All results below come from a machine-learned surrogate that estimates what the named method would give; none is a calculation or measurement. Some random noise has been added.

Within ML-estimated r2SCAN meta-GGA, the segregation energy (final minus initial energy as the dopant leaves the semiconductor interior for the best interface site) for a-AlLaO₃ on Ge(100) with an interstitial silver atom at the interface (remark: an idealized interface; a learned potential made the glass) comes to -1.7 eV.
The ML-estimated HSE06 hybrid DFT functional places the binding energy for neutral pair from neutral constituents (energy released on pairing) for a S atom occupying an O lattice site complexed with a vacancy on the Si sublattice in sinoite (disilicon dinitride oxide) at 4.97 eV.
When the magnesium-sodium pair (Mg_Ge–Na_i) in zinc-blende Si0.5Ge0.5 (an ordered alloy) is treated with ML-estimated HSE06 hybrid DFT, the binding energy (positive if they attract) (between neutral defects) is 1.84 eV.
ML-estimated HSE06 hybrid DFT predicts the association energy (neutral defects, positive if bound) for the Ta_Si–Ba_Ge complex in zinc-blende SiGe (atomically ordered alloy) to be 3.7 eV.
The interfacial work of separation obtained with ML-estimated r2SCAN meta-GGA for Ru(0001) bonded to YVO₄(100) with 3.4 hydrogen atoms per square nanometre in between (remark: not checked against measurements) is 0.54 J m⁻².
Within the ML-estimated r2SCAN meta-GGA approximation, the bulk-to-interface transfer energy (dopant energy at the best interface site minus that in the semiconductor) for a single zinc interstitial at the buried interface of Pt₂Si (ThH2 type)-covered SiGe(100) (remark: an idealized interface) takes the value -1.7 eV.
